- monolayer SnS2 on PtTe2: ML-r2SCAN+rVV10 with HSE06 band edges (remark: this method failed a lab check) electron barrier 0.22 eV
- ML WSi2N4 contacted by Mo(100): ML-r2SCAN+rVV10 with HSE06 band edges (remark: this method failed a lab check) electron barrier 0.28 eV
- ML ZrS3 contacted by Cu(110): ML-r2SCAN+rVV10 with HSE06 band edges (remark: this method failed a lab check) electron barrier 0.22 eV
- monolayer PtTe2 on Pd(111): ML-r2SCAN+rVV10 with HSE06 band edges (remark: this method failed a lab check) electron barrier 1.03 eV
- ML BiOBr contacted by NiAl(110): ML-r2SCAN+rVV10 with HSE06 band edges (remark: this method failed a lab check) electron barrier -0.13 eV
- ML BiOBr contacted by Pd(111): ML-r2SCAN+rVV10 with HSE06 band edges (remark: this method failed a lab check) electron barrier -0.18 eV
- ML α-In2Se3 (tetrahedral In down) contacted by TaSe2: ML-r2SCAN+rVV10 with HSE06 band edges (remark: this method failed a lab check) electron barrier 1.29 eV
- ML α-In2Se3 (octahedral In down) contacted by Nb(110): ML-r2SCAN+rVV10 with HSE06 band edges (remark: this method failed a lab check) electron barrier 0.37 eV
- ML Bi2Te3 contacted by Ni(100): ML-r2SCAN+rVV10 with HSE06 band edges (remark: this method failed a lab check) electron barrier -0.61 eV
- ML SnSe2 contacted by Au(111): ML-r2SCAN+rVV10 with HSE06 band edges (remark: this method failed a lab check) electron barrier 0.04 eV
- monolayer ZrS2 on Sb(0001): ML-r2SCAN+rVV10 with HSE06 band edges (remark: this method failed a lab check) electron barrier 0.25 eV
- ML PtSe2 contacted by HfSiS: ML-r2SCAN+rVV10 with HSE06 band edges (remark: this method failed a lab check) electron barrier 0.76 eV
- ML SnSe2 contacted by Rh(111): ML-r2SCAN+rVV10 with HSE06 band edges (remark: this method failed a lab check) electron barrier 0.12 eV
- ML Sb2Te3 contacted by TiTe2: ML-r2SCAN+rVV10 with HSE06 band edges (remark: this method failed a lab check) electron barrier 0.39 eV
- ML phosphorene contacted by Sb(01-12): ML-r2SCAN+rVV10 with HSE06 band edges (remark: this method failed a lab check) electron barrier 0.50 eV
- ML arsenene contacted by TiSe2: ML-r2SCAN+rVV10 with HSE06 band edges (remark: this method failed a lab check) electron barrier 1.67 eV
- ML ZrNCl contacted by VN(100): ML-r2SCAN+rVV10 with HSE06 band edges (remark: this method failed a lab check) electron barrier 0.09 eV
- ML BiOBr contacted by Pt(110): ML-r2SCAN+rVV10 with HSE06 band edges (remark: this method failed a lab check) electron barrier -0.24 eV
- monolayer BiOBr on Cu3Au(111): ML-r2SCAN+rVV10 with HSE06 band edges (remark: this method failed a lab check) electron barrier -0.33 eV
- ML Bi2Te3 contacted by In(001): ML-r2SCAN+rVV10 with HSE06 band edges (remark: this method failed a lab check) electron barrier -0.75 eV
- ML GeS contacted by In(101): ML-r2SCAN+rVV10 with HSE06 band edges (remark: this method failed a lab check) electron barrier 0.81 eV
- ML SnSe2 contacted by HfTe2: ML-r2SCAN+rVV10 with HSE06 band edges (remark: this method failed a lab check) electron barrier 0.21 eV
- ML ZrNCl contacted by ZrTe2: ML-r2SCAN+rVV10 with HSE06 band edges (remark: this method failed a lab check) electron barrier 0.40 eV
- ML SnS contacted by Ru(11-20): ML-r2SCAN+rVV10 with HSE06 band edges (remark: this method failed a lab check) electron barrier 0.65 eV